* cubic potassium chloride (100)/cubic cesium fluoride (100) heterointerface: ML-r2SCAN+rVV10 with HSE06 band edges hole barrier from KCl into CsF 0.62 eV
* hexagonal CaIn₂P₂(0001)/tetragonal AlGaAs₂(100) [zincblende (110)] heterointerface: ML-r2SCAN+rVV10 with HSE06 band edges hole barrier from CaIn₂P₂ into AlGaAs₂ 0.66 eV
* F-43m ZnTe(100) on I-42d AgAlS2(101): ML-r2SCAN+rVV10 with HSE06 band edges hole barrier from ZnTe into AgAlS₂ 1.21 eV
* cubic strontium titanate (100)/orthorhombic calcium chloride (110) heterointerface, coincidence cell 3: ML-r2SCAN+rVV10 with HSE06 band edges hole barrier from SrTiO₃ into CaCl₂ 0.52 eV
* P63/mmc WS2(0001) on P-62m CaP(10-10): ML-r2SCAN+rVV10 with HSE06 band edges hole barrier from WS₂ into CaP -0.80 eV
* cubic barium zirconate (100)/tetragonal silver aluminum sulfide (110) heterointerface: ML-r2SCAN+rVV10 with HSE06 band edges hole barrier from BaZrO₃ into AgAlS₂ -1.46 eV
* cubic strontium fluoride (110)/cubic copper tantalum sulfide (100) heterointerface: ML-r2SCAN+rVV10 with HSE06 band edges hole barrier from SrF₂ into Cu₃TaS₄ -3.58 eV
* trigonal zirconium diselenide (0001)/orthorhombic barium carbonate (001) heterointerface: ML-r2SCAN+rVV10 with HSE06 band edges hole barrier from ZrSe₂ into BaCO₃ 0.25 eV
* trigonal SrMg₂Sb₂(0001)/rhombohedral boron subarsenide (10-11) heterointerface: ML-r2SCAN+rVV10 with HSE06 band edges hole barrier from SrMg₂Sb₂ into B₆As 1.17 eV
* rhombohedral CaPdF₆(01-12)/trigonal gallium arsenate (0001) heterointerface: ML-r2SCAN+rVV10 with HSE06 band edges hole barrier from CaPdF₆ into GaAsO₄ -1.16 eV
* cubic lead selenide (110)/trigonal barium zincate (10-10) heterointerface: ML-r2SCAN+rVV10 with HSE06 band edges hole barrier from PbSe into BaZnO₂ 1.96 eV
* cubic magnesium sulfide (100)/orthorhombic InGaN₂(010) [wurtzite (10-10)] heterointerface: ML-r2SCAN+rVV10 with HSE06 band edges hole barrier from MgS into InGaN₂ -0.38 eV
* trigonal CaO₂H₂(0001)/orthorhombic silver thioarsenate (010) heterointerface: ML-r2SCAN+rVV10 with HSE06 band edges hole barrier from CaO₂H₂ into Ag₃AsS₄ -0.33 eV
* rhombohedral RbLuO₂(0001)/rhombohedral boron subarsenide (01-12) heterointerface: ML-r2SCAN+rVV10 with HSE06 band edges hole barrier from RbLuO₂ into B₆As 1.59 eV
* cubic beryllium selenide (110)/wurtzite-stannite Cu₂CdSiSe₄(010) heterointerface: ML-r2SCAN+rVV10 with HSE06 band edges hole barrier from BeSe into Cu₂CdSiSe₄ -0.79 eV
* rhombohedral yttrium oxyfluoride (0001)/cubic strontium sulfide (100) heterointerface: ML-r2SCAN+rVV10 with HSE06 band edges hole barrier from YOF into SrS -2.31 eV
* P2/c InTaO4(010) on Fm-3m PbS(100), fit 2: ML-r2SCAN+rVV10 with HSE06 band edges hole barrier from InTaO₄ into PbS -3.03 eV
* monoclinic Cu₂SiSe₃(010)/cubic cadmium sulfide (110) heterointerface: ML-r2SCAN+rVV10 with HSE06 band edges hole barrier from Cu₂SiSe₃ into CdS 1.46 eV
* tetragonal BaHfN₂(001)/cubic strontium chloride (110) heterointerface: ML-r2SCAN+rVV10 with HSE06 band edges hole barrier from BaHfN₂ into SrCl₂ 3.61 eV
* P-3m1 Ge2Sb2Te5(0001) on Fd-3m Ge(110): ML-r2SCAN+rVV10 with HSE06 band edges hole barrier from Ge₂Sb₂Te₅ into Ge -0.18 eV
* rhombohedral Ca₂Pt₃O₈(0001)/cubic indium phosphide (110) heterointerface: ML-r2SCAN+rVV10 with HSE06 band edges hole barrier from Ca₂Pt₃O₈ into InP -0.33 eV
* tetragonal Si₃Ge(110) [diamond structure (100)]/rhombohedral bismuth selenide (0001) heterointerface: ML-r2SCAN+rVV10 with HSE06 band edges hole barrier from Si₃Ge into Bi₂Se₃ 0.52 eV
* ε-ZnO₂H₂(001)/tetragonal copper gallium sulfide (101) heterointerface: ML-r2SCAN+rVV10 with HSE06 band edges hole barrier from ZnO₂H₂ into CuGaS₂ -2.57 eV
* P-3m1 SrZn2P2(10-11) on I-42d AgInSe2(101): ML-r2SCAN+rVV10 with HSE06 band edges hole barrier from SrZn₂P₂ into AgInSe₂ 0.86 eV
* Immm CsS(011) on Fd-3m Si(100): ML-r2SCAN+rVV10 with HSE06 band edges hole barrier from CsS into Si -0.60 eV
* tetragonal bismuth oxytelluride (112)/hexagonal BaAgP(10-10) heterointerface: ML-r2SCAN+rVV10 with HSE06 band edges hole barrier from Bi₂O₂Te into BaAgP -0.75 eV
* cubic Ca₃SnO(110)/hexagonal zinc oxide (11-20) heterointerface: ML-r2SCAN+rVV10 with HSE06 band edges hole barrier from Ca₃SnO into ZnO 3.12 eV
* cubic gallium antimonide (110)/tetragonal copper aluminum disulfide (101) heterointerface: ML-r2SCAN+rVV10 with HSE06 band edges hole barrier from GaSb into CuAlS₂ 1.31 eV
* Pm-3m CsCl(110) on F-43m AlP(110): ML-r2SCAN+rVV10 with HSE06 band edges hole barrier from CsCl into AlP -2.54 eV
* P4/mmm K2PtCl4(111) on P4/nmm ThOSe(001): ML-r2SCAN+rVV10 with HSE06 band edges hole barrier from K₂PtCl₄ into ThOSe -0.74 eV
* B3 aluminum antimonide (111)A/rhombohedral Bi₂Te₂Se(0001) heterointerface, coincidence cell 2: ML-r2SCAN+rVV10 with HSE06 band edges hole barrier from AlSb into Bi₂Te₂Se 0.81 eV
* orthorhombic Ca₃GeO(110)/cubic beryllium sulfide (110) heterointerface: ML-r2SCAN+rVV10 with HSE06 band edges hole barrier from Ca₃GeO into BeS 3.47 eV